{"formula": "C14H16N14Mg", "sg": "No. 20", "xc": "ML-r²SCAN+rVV10", "Debye temperature of the mean phonon frequency [K]": 2077}
{"formula": "Sr3Sc2O6", "sg": "No. 139", "xc": "ML-r2SCAN", "Debye temperature of the mean phonon frequency [K]": 555}
{"formula": "LaTiSbO6", "sg": "No. 9", "xc": "ML-r²SCAN+U", "Debye temperature of the mean phonon frequency [K]": 700}
{"formula": "Hg6GePtO7", "sg": "No. 20", "xc": "ML-r2SCAN", "Debye temperature of the mean phonon frequency [K]": 496}
{"formula": "AuBi3O8", "sg": "No. 12", "xc": "ML-r²SCAN+U", "Debye temperature of the mean phonon frequency [K]": 582}
{"formula": "Sn2O3F2", "sg": "P-1", "xc": "ML-r2SCAN", "Debye temperature of the mean phonon frequency [K]": 664}
{"formula": "RuTa2O6", "sg": "No. 2", "xc": "ML-r²SCAN+U", "Debye temperature of the mean phonon frequency [K]": 723}
{"formula": "β-tin tetraborate", "xc": "ML-r2SCAN", "Debye temperature of the mean phonon frequency [K]": 1215}
{"formula": "Li6Zr2O7", "sg": "No. 11", "xc": "ML-r2SCAN", "Debye temperature of the mean phonon frequency [K]": 732}
{"formula": "MnF4 (manganese tetrafluoride)", "sg": "No. 14", "xc": "ML-r²SCAN+U+rVV10", "Debye temperature of the mean phonon frequency [K]": 671}
{"formula": "GeMg3(CO3)4", "sg": "No. 5", "xc": "ML-r2SCAN", "Debye temperature of the mean phonon frequency [K]": 1122}
{"formula": "Ti3LaMn2Mo2O12", "sg": "P1", "xc": "ML-r²SCAN+U", "Debye temperature of the mean phonon frequency [K]": 652}
{"formula": "Sr2SiO4", "sg": "P4322", "xc": "ML-r2SCAN", "Debye temperature of the mean phonon frequency [K]": 721}
{"formula": "La3MnGaCo2S10", "sg": "No. 3", "xc": "ML-r2SCAN", "Debye temperature of the mean phonon frequency [K]": 384}
{"formula": "SrTaF6", "sg": "No. 1", "xc": "ML-r2SCAN", "Debye temperature of the mean phonon frequency [K]": 456}
{"formula": "K2TiCl6 (potassium hexachlorotitanate)", "sg": "No. 225", "xc": "ML-r²SCAN+U+rVV10", "Debye temperature of the mean phonon frequency [K]": 296}
{"formula": "MnIn2", "sg": "No. 62", "xc": "ML-r2SCAN", "Debye temperature of the mean phonon frequency [K]": 226}
{"formula": "BaMgFe4Ge2", "sg": "No. 62", "xc": "ML-r2SCAN", "Debye temperature of the mean phonon frequency [K]": 326}
{"formula": "V2Co3Ge", "sg": "No. 164", "xc": "ML-r2SCAN", "Debye temperature of the mean phonon frequency [K]": 409}
{"formula": "CoCrF6", "sg": "No. 148", "xc": "ML-r²SCAN+U", "Debye temperature of the mean phonon frequency [K]": 623}
{"formula": "Zr2VO5", "sg": "No. 141", "xc": "ML-r²SCAN+U", "Debye temperature of the mean phonon frequency [K]": 681}
{"formula": "C8H16N2O6Zn", "sg": "No. 14", "xc": "ML-r2SCAN", "Debye temperature of the mean phonon frequency [K]": 2153}
{"formula": "CuSe2O5", "sg": "C2/c", "xc": "ML-r²SCAN+rVV10", "Debye temperature of the mean phonon frequency [K]": 684}
{"formula": "SrMg2Be3As2O11", "sg": "No. 141", "xc": "ML-r2SCAN", "Debye temperature of the mean phonon frequency [K]": 906}
{"formula": "NaLiCo2Ag4H6F6", "sg": "No. 2", "xc": "ML-r²SCAN+U", "Debye temperature of the mean phonon frequency [K]": 931}
{"formula": "Cs3GeH5", "sg": "No. 140", "xc": "ML-r2SCAN", "Debye temperature of the mean phonon frequency [K]": 901}
{"formula": "Ti2CoSb2", "sg": "No. 12", "xc": "ML-r2SCAN", "Debye temperature of the mean phonon frequency [K]": 334}
{"formula": "Sc4AsS3", "sg": "No. 65", "xc": "ML-r2SCAN", "Debye temperature of the mean phonon frequency [K]": 408}
{"formula": "Ag6NbVS8", "sg": "P-4m2", "xc": "ML-r²SCAN+rVV10", "Debye temperature of the mean phonon frequency [K]": 372}
{"formula": "La2BiGe2", "sg": "P4/mbm", "xc": "ML-r2SCAN", "Debye temperature of the mean phonon frequency [K]": 196}
{"formula": "Na4Ga3Sn3O12Br", "sg": "P-43n", "xc": "ML-r2SCAN", "Debye temperature of the mean phonon frequency [K]": 632}
{"formula": "SrSc3AgPd2Se6", "sg": "No. 1", "xc": "ML-r²SCAN+rVV10", "Debye temperature of the mean phonon frequency [K]": 268}